This document contains no calculations or measurements, only machine-learned estimates of what each named method would give. Some random noise has been added.

Based on ML-HSE, the attachment energy (one extra neutral interstitial joining a neutral cluster, positive if bound) for Na at an interstitial site attached to a complex of one vacancy and four Ga on adjoining lattice sites in germanium is estimated at about 1.83 eV.
Result for interstitial F at the plane of contact between V₃Ge and Si (100) (remark: an idealized interface), ML-r²SCAN level, best-site segregation energy (interface minus semiconductor interior): about -1.52 eV.
ML-r²SCAN predicts the relaxed work of adhesion for Rh (001) on rhombohedral trifluoride-type AlF₃ (10-10) with H at a coverage of 0.53 ML trapped beneath the film (remark: not checked against measurements) to be about 0.1 J/m^2.
In this work, the relaxed work of separation for a film of Au (111) on rutile-type SnO₂ (101) with 3.7 C atoms per square nanometre at the interface (remark: this method failed a lab check: a work of adhesion's change between two substrates) at the ML-r2SCAN+rVV10 level is 0.3 J/m^2.
With ML-HSE, the binding energy (positive if they attract) (between neutral defects) for Li on Sn's site next to Mg on Sn's site in alpha-SnO (P4/nmm) is about 0.9 eV.
The ML-r²SCAN relaxed separation energy per unit area for Al (001) in contact with Ti-terminated aluminium diboride-type TiB₂ (0001) across an interface containing 2.1e14 atoms/cm² of O (remark: not checked against measurements) is about 3.19 J/m^2.
We report the ML-HSE binding energy of the complex (neutral pair from neutral constituents, > 0 is attractive) for a pair made of a H substitutional on Te and vanadium at an interstitial site in cubic cadmium telluride as 1.53 eV.
The ML-HSE result for the binding energy (positive if they attract) (between neutral defects) of a Zr–Si defect pair ($\mathrm{Zr_{Al}}$–$\mathrm{Si_{Al}}$) in alpha-alumina is 0.6 eV.
This section concerns an interface holding B at an areal density of 5.3 nm^-2 between RuAl (110) and Sr-terminated orthorhombic perovskite-type SrHfO₃ (101) (remark: this method failed a lab check: a work of adhesion's change between two substrates), whose interfacial work of separation (both surfaces relaxed, impurity retained by the one that binds it more strongly) in ML-r2SCAN+rVV10 is 2.3 J/m^2.
For the interfacial work of separation of Sn (100)/FeB-type TiSi (210) with 4.1 atoms/nm² of B between film and substrate (remark: this method has passed no lab check, and failed one on pairs that react), ML-r2SCAN+rVV10 yields 1.7 J/m^2.
With exchange and correlation described by ML-HSE, the binding energy (positive if they attract) (between neutral defects) for the Ru_i–C_i center in 3C-SiC (F-43m) is 1.7 eV.
ML-HSE interstitial trapping energy (energy before capture minus energy after, neutral charge states throughout) for Zn at an interstitial site attached to a vacant site bordered by one As in substitutional positions in diamond-cubic Ge (Fd-3m): about 4.7 eV.
Using ML-r²SCAN, we find that the segregation energy per atom (most stable interface position minus a position inside the semiconductor) for interstitial Pt at an interface site in the IrSi (MnP type)/SiGe (110) stack (remark: an idealized interface) is -1.8 eV.
Going by ML-HSE, the pair binding energy (isolated defects minus complex) for neutral pair from neutral constituents for the $\mathrm{Hf_{Ti}}$–$\mathrm{Mn_{i}}$ complex in anatase TiO$_2$ should be 0.74 eV.
Checked the ML-r²SCAN work of separation (relaxed separated slabs minus the joined interface, per unit area, with the impurity on its preferred side) for an overlayer of Ca (111) on N-terminated ε-Fe2N-type Ta₂N (11-21) with O at a coverage of 0.88 ML at the buried interface (remark: not checked against measurements) and got about 1.39 J/m^2.
If ML-r²SCAN is used for a substitutional Sn atom at an interface site in the Er₃Si₅/Ge (100) stack (remark: an idealized interface), the resulting interfacial segregation energy (energy at the preferred interface site, taking the semiconductor interior as zero) is -0.7 eV.
